Surrogate-model predictions

Calculations on Ti3Se4(10-10) on a HfB2(10-11) substrate with estimated r²SCAN+rVV10 yield a work of separation (WoS) of 1.79 J m-2.

With estimated r²SCAN+rVV10, we obtain for Fm-3m Co2MnGa(100) on P-4m2 AlInAs2(001) [zincblende (100)] (remark: this method failed a lab check: work of separation) a work of separation (WoS) of 2.27 J m-2.